Machine-learning estimates, not calculations

diamond cubic Si (space group Fd-3m, no. 227), complex of a Pd substitutional and a Sb substitutional (PdSi–SbSi) by ML-predicted hybrid DFT (HSE06) => binding energy (positive if they attract) (Pd_Si(-1) + Sb_Si(+1) → Pd_Si–Sb_Si(0)) 0.56 eV